Estimated by a model fitted to DFT

| Formula | System | Method | Binding energy (positive if they attract) (Fermi level at the conduction band's bottom) [eV] |
|---|---|---|---|
| α-quartz SiO2 | Cu at an interstitial site paired with the Cu_i defect at nearest-neighbour distance | ML-predicted HSE06 | 0.05 |